Rough figures, taken from calculations and perturbed at random

Q: What does approximate r2SCAN give for Mn interstitial carrying total charge +2 in zinc-blende CdTe (unpaired electrons: 5) (remark: The lowest form's or the saddle's largest moves, in the smaller cell and then in HSE06, add up to over 0.8 Å, so HSE06's value is less sure)?
A: The migration barrier (in all three dimensions) is 0.68 eV.